# Output of a DFT surrogate for real and hypothetical materials (not calculations)

When Eu$_3$Rh$_2$H$_{12}$ [P-3m1] is calculated with ML-DFT-HSE06, the estimated band gap is 1.4 eV.
We ran ML-r²SCAN+rVV10 on amorphous 56ZrO$_2$–37HfO$_2$–7GeO$_2$ (mol%) (remark: a learned potential made the glass) and found that its Young's modulus is 138 GPa.
We ran ML-DFT-r2SCAN on the Sb impurity in Co at T = 550 K and found that its free energy of segregation to grain boundaries is -0.7 eV.
When Rb$_6$V$_3$SnCl$_{16}$ [P-3m1] is calculated with ML-r²SCAN+rVV10, the energy of formation is -1.9 eV per atom.
We ran ML-DFT-r2SCAN on the amorphous SiO$_2$/HfO$_2$ interface modified by an oxide layer of 75 at.% La and 25 at.% Sn on a cation basis (remark: a learned potential made the glass; this method failed a lab check; the HfO2 is largely crystalline) and found that its threshold shift is -0.53 V.
When Ir$_3$La on top of a-SiO$_2$ is calculated with ML-DFT-r2SCAN (remark: a learned potential made the glass; this method failed a lab check), the effective work function is 3.5 eV.
When the Ni$_2$SbTe$_2$ bilayer is calculated with ML-r²SCAN+rVV10 (remark: this method failed a lab check), the work of separation is 0.42 J/m².
When migration of the Ni vacancy in Ba$_8$NiGe$_{12}$Rh$_3$ [Fmmm] (path: the easiest) is calculated with ML-r²SCAN on a learned potential's paths, the migration barrier is 1.9 eV.
When Sr$_3$ScCo$_6$B$_3$O$_{18}$ [P6$_3$/m] is calculated with ML-DFT-r2SCAN, the hole mass is 12 m_e.
When an a-La$_{0.8}$Y$_{0.2}$O$_{1.29}$N$_{0.14}$/GaAs stack is calculated with ML-r²SCAN with hybrid band edges (remark: a learned potential made the glass; this method failed a lab check), the electron barrier is 1.5 eV.
We ran ML-DFT-r2SCAN on BaY$_2$Mg$_4$Ga$_6$Cu [Immm] and found that its plasma frequency is 3.4 eV.
We ran ML-DFT-r2SCAN on the (213) surface of MnGa3 [I4/mmm] and found that its work function is 4.3 eV.